Estimated by a model fitted to DFT

Q: What does estimated r2SCAN+rVV10 give for P-3m1 AgScSe2(10-12)/Cmcm TlI(010)?
A: The work of separation (WoS) is 0.42 J m⁻².

Q: What does estimated r2SCAN+rVV10 give for I4_1md TaP(001)/Fm-3m K2PtCl6(100) (remark: this method failed a lab check: work of separation)?
A: The work of separation (WoS) is 1.99 J m⁻².

Task: estimate the estimated r2SCAN+rVV10 result for P63/mmc Zr3Al3C5(0001) on P-3m1 Ag2BaS2(0001) (remark: this method failed a lab check: work of separation).
Answer: work of separation (WoS) 1.31 J m⁻²

Q: What does estimated r2SCAN+rVV10 give for Pbcn Mo2C(111)/Fm-3m Pb(100)?
A: The work of separation (WoS) is 2.2 J m⁻².

Task: estimate the estimated r2SCAN+rVV10 result for CrB-type YSi(010) covered by Ti(0001) (remark: this method has passed no lab check, and failed one on pairs that react).
Answer: interfacial cleavage energy 2.46 J m⁻²

Task: estimate the estimated r2SCAN+rVV10 result for Pnma Ni2Si(100)/Fd-3m C(110) (remark: this method failed a lab check: work of separation).
Answer: work of separation (WoS) 4.21 J m⁻²

Task: estimate the estimated r2SCAN+rVV10 result for P6_3/mmc Tb(0001)/Fm-3m Co2MnGa(111).
Answer: work of separation (WoS) 4.25 J m⁻²

Task: estimate the estimated r2SCAN+rVV10 result for P6_3/mmc Ru(10-10)/P-3m1 Hf2N2S(01-11) (remark: this method failed a lab check: work of separation).
Answer: work of separation (WoS) 2.4 J m⁻²

Task: estimate the estimated r2SCAN+rVV10 result for F-43m CdTe(100)/Pm-3m Ca3PN(100).
Answer: work of separation (WoS) 1.1 J m⁻²

Q: What does estimated r2SCAN+rVV10 give for Pm-3m Ni3Si(110)/Fd-3m Si(110) (remark: this method failed a lab check: work of separation)?
A: The work of separation (WoS) is 4.41 J m⁻².

Q: What does estimated r2SCAN+rVV10 give for Pbcn Mo2C(101)/R-3m KSmS2(0001) (remark: this method failed a lab check: work of separation)?
A: The work of separation (WoS) is 0.83 J m⁻².

Q: What does estimated r2SCAN+rVV10 give for Pmc2_1 InGaN2(100) [wurtzite (11-20)]/F-43m ZnSe(110)?
A: The work of separation (WoS) is 0.72 J m⁻².

Task: estimate the estimated r2SCAN+rVV10 result for Pm-3m TbHg(100)/I4/mmm Sr2TiO4(001) (remark: this method failed a lab check: work of separation).
Answer: work of separation (WoS) 1.39 J m⁻²

Task: estimate the estimated r2SCAN+rVV10 result for Im-3m Na(100)/Pm-3n Mo3Si(100).
Answer: work of separation (WoS) 1.49 J m⁻²

Task: estimate the estimated r2SCAN+rVV10 result for P6_3/mmc Na3P(0001)/R-3m RbLaSe2(0001).
Answer: work of separation (WoS) 0.59 J m⁻²

Q: What does estimated r2SCAN+rVV10 give for P6/mmm YCu5(11-21) on P63/mmc Zr(0001)?
A: The work of separation (WoS) is 3.32 J m⁻².